Ti5AlPd4 (space group No. 123)
functional: ML-DFT (r2SCAN)
formation energy: -0.51 eV per atom